The (001) surface of HfC (Pnma) was studied in ML-r²SCAN, where its work function equals 3.80 eV.

Within ML-r²SCAN+rVV10, Fm-3m PbS(100) on R-3c Ba3W2O9(01-12) (remark: this method failed a lab check) is found to have a work of separation of 0.45 J/m².